Estimated by a model fitted to DFT

Within ML-r2SCAN+rVV10, tetragonal LaOF (001) with a cubic Rb2PbCl6 (110) overlayer is found to have a work of separation of 0.67 J/m^2.
cubic Si (110) with a perovskite YScO3 (110) overlayer was studied in ML-r2SCAN+rVV10, where its work of separation equals 1.72 J/m^2.
Within ML-r2SCAN+rVV10, monoclinic Ba2Bi2O5 (100) with a cubic TiC (100) overlayer (remark: this method failed a lab check: work of separation) is found to have a work of separation of 0.83 J/m^2.
P4/mmm FePt(001) on R3m NiS(02-21) was studied in ML-r2SCAN+rVV10, where its work of separation equals 3.4 J/m^2.
Within ML-r2SCAN+rVV10, the Ag (001)–ReB2 (11−20) interface (remark: this method has passed no lab check, and failed one on pairs that react) is found to have a work of separation of 2.76 J/m^2.
orthorhombic Cr3C2 (001) with a bcc Cs (100) overlayer was studied in ML-r2SCAN+rVV10, where its work of separation equals 0.72 J/m^2.
Within ML-r2SCAN+rVV10, trigonal MgBr2 (0001) with a trigonal AgScSe2 (10-10) overlayer is found to have a work of separation of 0.18 J/m^2.
Within ML-r2SCAN+rVV10, cubic LaPt2 (100) with a hexagonal WC (10-10) overlayer is found to have a work of separation of 3.26 J/m^2.